Estimates, from a fitted model

For each compound: ML-estimated Debye temperature Θ_D [K]; ML-estimated formation energy [eV atom⁻¹]; ML-estimated highest phonon frequency [cm⁻¹]
Cs2Re3H3As3S4O6: 178, -1.06, 1700
MgAg₃O: 248, -0.68, 360
Eu₄SCl₆: 219, -2.73, 250
TlMgBi: 114, -0.16, 170
Fe4BSi3: 616, -0.36, 580
TbCo10S2: 369, -0.30, 360
P6₃/mmc Ba₅Ta₂Br₂O₉: 239, -3.15, 820
BaAg₂SnTe₂O₂: 170, -1.17, 520
CuGe₃Au: 247, -0.02, 230
TaPd0.03Pt0.97Si: 308, -0.70, 420
Hf₇Fe₃C₈: 447, -0.74, 710
CoIrMnSi: 372, -0.47, 330
Ba2CaTe0.23Mo0.77O6: 411, -2.87, 810
Cr₀.₉₈W₀.₀₂: 609, 0.07, 310
NbMoTiVZr: 293, -0.12, 290
PbBi₁.₈Sb₀.₂Te₄: 157, -0.23, 140
Br₂In: 113, -0.94, 240
Ga₂Cr₃C: 448, -0.16, 580
BiLi₁.₈K₀.₂: 187, -0.54, 340
EuIn₂Pd: 196, -0.71, 160
HO5PrSe: 353, -1.98, 1700
Nb₀.₉₈Ta₀.₀₂Se₂: 225, -0.97, 300
ErPt2Pb: 199, -0.87, 170
Zr₂Ni₀.₉₅Fe₀.₀₅: 226, -0.35, 210